Output of a DFT surrogate for materials that may not exist (not calculations):

Calculations on amorphous B0.84Si0.16Ox with ML-r2SCAN+rVV10 (remark: a learned potential made the glass) yield a ρ of 2.05 g/cm^3. With ML-r2SCAN+rVV10, we obtain for amorphous Se0.46Hf0.31In0.23 (remark: a learned potential made the glass) a ρ of 8.29 g/cm^3. Calculations on amorphous Ta58Zr23Al19 oxide with ML-r2SCAN+rVV10 (remark: a learned potential made the glass) yield a ρ of 6.61 g/cm^3. With ML-r2SCAN+rVV10, we obtain for amorphous S0.65Se0.26Si0.09 (remark: a learned potential made the glass) a ρ of 2.56 g/cm^3. With ML-r2SCAN, we obtain for Fe0.62B0.31Zr0.07 glass (remark: a learned potential made the glass) a ρ of 7.04 g/cm^3. Calculations on Ta0.58Cu0.42 glass with ML-r2SCAN (remark: a learned potential made the glass) yield a ρ of 14.10 g/cm^3. With ML-r2SCAN+rVV10, we obtain for amorphous Si83Mg17 oxide (remark: a learned potential made the glass) a ρ of 2.35 g/cm^3. With ML-r2SCAN+rVV10, we obtain for amorphous Ti0.62Nb0.38O2.19 (remark: a learned potential made the glass) a ρ of 4.19 g/cm^3. Calculations on Fe0.76B0.18Ir0.06 glass with ML-r2SCAN (remark: a learned potential made the glass) yield a ρ of 8.31 g/cm^3. Calculations on Y0.47Mo0.35Al0.18 glass with ML-r2SCAN (remark: a learned potential made the glass) yield a ρ of 5.63 g/cm^3. Calculations on amorphous Zr0.34Al0.27Si0.21Sr0.18O1.69 with ML-r2SCAN+rVV10 (remark: a learned potential made the glass) yield a ρ of 3.99 g/cm^3. Calculations on amorphous Sn66Al20Ga10Zr4 oxide with ML-r2SCAN+rVV10 (remark: a learned potential made the glass) yield a ρ of 5.94 g/cm^3. Calculations on amorphous Se0.65Sb0.35 with ML-r2SCAN+rVV10 (remark: a learned potential made the glass) yield a ρ of 5.16 g/cm^3. With ML-r2SCAN+rVV10, we obtain for amorphous Ta0.8Ca0.2Ox (remark: a learned potential made the glass) a ρ of 7.03 g/cm^3. With ML-r2SCAN+rVV10, we obtain for amorphous HfTeOx (Hf:Te = 75:25) (remark: a learned potential made the glass) a ρ of 8.15 g/cm^3. With ML-r2SCAN+rVV10, we obtain for amorphous Hf73Ba27 oxynitride with 18% N (remark: a learned potential made the glass) a ρ of 8.12 g/cm^3. With ML-r2SCAN+rVV10, we obtain for amorphous Pb0.48Bi0.27Ga0.25O1.26 (remark: a learned potential made the glass) a ρ of 7.70 g/cm^3. Calculations on amorphous Sb0.6S0.34Ge0.06 with ML-r2SCAN+rVV10 (remark: a learned potential made the glass) yield a ρ of 5.02 g/cm^3. Calculations on Au0.51Zr0.42Al0.07 glass with ML-r2SCAN (remark: a learned potential made the glass) yield a ρ of 11.76 g/cm^3. Calculations on amorphous N0.79Zr0.21 with ML-r2SCAN (remark: a learned potential made the glass) yield a ρ of 4.74 g/cm^3. Calculations on amorphous Ge13Se70Te17 with ML-r2SCAN+rVV10 (remark: a learned potential made the glass) yield a ρ of 4.52 g/cm^3. Calculations on Fe0.86B0.1C0.04 glass with ML-r2SCAN (remark: a learned potential made the glass) yield a ρ of 7.45 g/cm^3. With ML-r2SCAN, we obtain for amorphous Mo0.65N0.23B0.12 (remark: a learned potential made the glass) a ρ of 8.87 g/cm^3. Calculations on amorphous Al0.79Ba0.17Hf0.04Ox with ML-r2SCAN+rVV10 (remark: a learned potential made the glass) yield a ρ of 3.88 g/cm^3.